Approximate values from a learned model for possibly hypothetical materials (not simulated directly).

Si/InGaAs (In fraction 0.125) heterostructure on a (001) Ge substrate | ML-HSE06+SOC (remark: this method failed a lab check) | hole barrier from the first layer into the second -0.10 eV
ZnSe/AlGaAs (Al fraction 0.5) heterostructure on a (001) GaAs substrate | ML-HSE06+SOC (remark: this method failed a lab check) | hole barrier from the first layer into the second -0.68 eV
In$_{0.25}$Ga$_{0.75}$P$_{0.9375}$Sb$_{0.0625}$/Zn$_{0.75}$Mg$_{0.25}$S$_{0.25}$Se$_{0.75}$ heterostructure on a (001) Si$_{0.5625}$Ge$_{0.4375}$ substrate | ML-HSE06+SOC (remark: this method failed a lab check) | hole barrier from the first layer into the second 0.93 eV
AlP0.25Sb0.75/In0.25Al0.75As0.5Sb0.5 on In0.49Ga0.51As(110) | ML-HSE06+SOC (remark: this method failed a lab check) | hole barrier from the first layer into the second 0.01 eV
InAs/AlAsSb (Sb fraction 0.9375) heterostructure on a (001) In$_{0.1875}$Al$_{0.8125}$Sb substrate | ML-HSE06+SOC (remark: this method failed a lab check) | hole barrier from the first layer into the second -0.07 eV
GaAsSb (Sb fraction 0.6875)/InAlSb (In fraction 0.25) heterostructure on a (001) InAs substrate | ML-HSE06+SOC (remark: this method failed a lab check) | hole barrier from the first layer into the second 0.17 eV
Al$_{0.75}$Ga$_{0.25}$As$_{0.3125}$Sb$_{0.6875}$/AlGaSb (Al fraction 0.875) heterostructure on a (110) InAs substrate | ML-HSE06+SOC (remark: this method failed a lab check) | hole barrier from the first layer into the second -0.11 eV
InGaSb (In fraction 0.5)/AlGaSb (Al fraction 0.3125) heterostructure on a (001) In$_{0.25}$Al$_{0.75}$Sb substrate | ML-HSE06+SOC (remark: this method failed a lab check) | hole barrier from the first layer into the second 0.11 eV
ZnSe/AlAsSb (Sb fraction 0.6875) heterostructure on a (001) GaAs$_{0.875}$Sb$_{0.125}$ substrate | ML-HSE06+SOC (remark: this method failed a lab check) | hole barrier from the first layer into the second -1.41 eV
CdMgS (Cd fraction 0.0625)/In$_{0.125}$Al$_{0.875}$As$_{0.625}$P$_{0.375}$ heterostructure on a (001) GaAs substrate | ML-HSE06+SOC (remark: this method failed a lab check) | hole barrier from the first layer into the second -2.00 eV
Ge/Sn0.3125Ge0.6875 on InP(001) | ML-HSE06+SOC (remark: this method failed a lab check) | hole barrier from the first layer into the second 0.07 eV
In$_{0.5}$Al$_{0.1875}$Ga$_{0.3125}$As/InGaAs (In fraction 0.4375) heterostructure on a (001) In$_{0.75}$Al$_{0.25}$As substrate | ML-HSE06+SOC (remark: this method failed a lab check) | hole barrier from the first layer into the second -0.13 eV
AlGaAs (Al fraction 0.625)/In$_{0.0625}$Al$_{0.4375}$Ga$_{0.5}$As heterostructure on a (110) AlAs substrate | ML-HSE06+SOC (remark: this method failed a lab check) | hole barrier from the first layer into the second -0.14 eV
In$_{0.3125}$Al$_{0.6875}$As$_{0.1875}$P$_{0.8125}$/AlP heterostructure on a (110) Al$_{0.9375}$Ga$_{0.0625}$P substrate | ML-HSE06+SOC (remark: this method failed a lab check) | hole barrier from the first layer into the second 0.55 eV
In0.75Ga0.25As0.9375P0.0625/AlAs on GaAs0.625Sb0.375(110) | ML-HSE06+SOC (remark: this method failed a lab check) | hole barrier from the first layer into the second 0.58 eV
AlAs0.625P0.375/AlP on Al0.75Ga0.25P(001) | ML-HSE06+SOC (remark: this method failed a lab check) | hole barrier from the first layer into the second 0.50 eV